ML-r2SCAN+rVV10 with HSE06 band edges gives I4/mcm W5Si3(100) on Fm-3m SnF3(110) (remark: this method failed a lab check) a Schottky barrier Φ$_p$ of 2.62 eV.